Estimates, from a fitted model

For each compound: ML-estimated characteristic Debye temperature [kelvin]; ML-estimated thermal conductivity κ [W/mK]; ML-estimated average volume per atom [Å³ per atom]; ML-estimated ΔH_f [eV/atom]
YbAs4Ir6: 258 6.5 15.76 -0.48
RhIn<sub>5</sub>Sc: 252 48.9 21.4 -0.48
Lu<sub>0.58</sub>Sc<sub>0.42</sub>MnSi: 377 3.80 16.90 -0.64
NiCo<sub>6</sub>: 455 119 11.07 -0.03
In<sub>3</sub>VLa (P6<sub>3</sub>/mmc): 218 2.60 23.7 -0.34
MnMo<sub>0.3</sub>B<sub>2</sub>W<sub>1.7</sub>: 537 26.1 10.62 -0.38
TiGeIr2: 265 6.3 14.45 -0.68
HoSc<sub>0.184</sub>Ni<sub>0.736</sub>Sb: 274 9.2 21.6 -1.0